Machine-learning estimates, not calculations

Crystal & Symmetry & System & Theory & Remark & Result \\
\hline
α-Al2O3 & R-3c & vacancy of O next to interstitial Be & estimated HSE06 & shallow levels aren't counted & ε(+1/0) − E_V 6.19 eV \\
3C-SiC & - & Cl_C substitutional defect next to Zn at a site normally held by C & ML-HSE06 & shallow levels aren't counted & ε(+2/+1) measured down from the conduction band edge 1.63 eV \\
zinc-blende GaAs & F-43m & 1NN complex of one Mo atom in place of a host Ga atom with one F atom in an interstitial position & ML-predicted HSE06 & - & binding energy with the Fermi level at the conduction band's bottom 0.13 eV \\
orthorhombic Si2N2O & - & complex of Ta occupying one Si site and a single Zn atom replacing Si at nearest-neighbour separation & ML-HSE06 & - & complex binding energy, Ta_Si(0) + Zn_Si(-2) → Ta_Si–Zn_Si(-2) 0.38 eV \\
GaSb & F-43m & interstitial Zr atoms with charge +2, zinc-blende & ML-predicted r2SCAN & - & kinetic barrier to long-range diffusion 1.52 eV \\
HfZrO4 & Pc & Be_Zr substitution next to Li at a Zr site, an ordered alloy & ML-estimated HSE06 & shallow levels aren't counted & position of the -1/-2 level above the VBM 1.65 eV \\
hexagonal La2O3 & - & C_O-V_O pair & ML-estimated HSE06 & shallow levels aren't counted & transition level for 0/-1 relative to the VBM 4.23 eV \\
cubic diamond (C) & - & lanthanum in place of one carbon atom paired with an extra, interstitial cobalt atom & ML-predicted HSE06 & - & complex binding energy for total charge -1 1.41 eV \\
InGaZnO4 & P2/m & bromine on the oxygen site paired with substitutional hafnium on the zinc sublattice, an ordered alloy & ML-predicted HSE06 & - & Fermi-level-dependent binding energy at mid-gap -0.79 eV \\
rock-salt MgO & - & P-on-Mg substitution in the first coordination shell of Y substituting for Mg & surrogate HSE06 & shallow levels aren't counted & (-1/-2) level measured from the valence band maximum 6.01 eV \\
alpha-quartz GeO2 & - & one F atom in place of a host O atom and the Li-on-Ge substitution on neighbouring sites & ML-estimated HSE06 & - & energy released by the reaction F_O(+1) + Li_Ge(-1) → F_O–Li_Ge(0) 2.49 eV \\
germanium & - & Te substituting for Ge next to a single Si atom replacing Ge & ML-predicted HSE06 & - & binding energy of the neutral pair -0.08 eV \\